Output of a DFT surrogate for possibly hypothetical materials (not simulated directly).

With ML-r2SCAN, we obtain for Ga₈Co₇Cu₁₄Si₂Ni₂ (No. 59) a plasma frequency of 3.49 eV.

With ML-r2SCAN, we obtain for MnPd₂Pt (No. 2) a plasma frequency of 3.67 eV.

With ML-r²SCAN+rVV10, we obtain for Ho₆CP₂Se₃ (No. 12) a plasma frequency of 4.00 eV.

Calculations on In₅O₆ (No. 15) with ML-r2SCAN yield a plasma energy in r2SCAN of 3.00 eV.

With ML-r²SCAN, from the Fermi surface, we obtain for VAu₂Rh₈Co (No. 123) a mean plasma frequency of 4.75 eV.

With ML-r2SCAN, we obtain for V₉W₅Se₂₄ (No. 5) a plasma frequency of 0.31 eV.

Calculations on CaYAgZn (No. 99) with ML-r2SCAN yield a plasma frequency of 4.34 eV.

Calculations on Sr₂Au₃Sn (No. 25) with ML-r2SCAN yield a plasma frequency of 4.37 eV.